Estimated by a model fitted to DFT

1. β-Ga2O3, complex of W replacing a Ga atom and a Cu interstitial: ML-HSE06 binding energy for W_Ga(+1) + Cu_i(+1) → W_Ga–Cu_i(+2) -0.05 eV
2. wurtzite AlN (space group P63mc), complex of Fe replacing an Al atom and substitutional Ta on the Al sublattice: estimated HSE06 reaction energy gain for Fe_Al(-1) + Ta_Al(+2) → Fe_Al–Ta_Al(+1) 1.45 eV
3. bulk hexagonal BN, Cd in place of one B atom paired with a Si atom occupying a B site: ML-estimated HSE06 binding energy, neutral complex from neutral partners 3.14 eV
4. Au, mobile interstitial F, fcc: estimated r2SCAN energy barrier for diffusion (excluding formation) 0.31 eV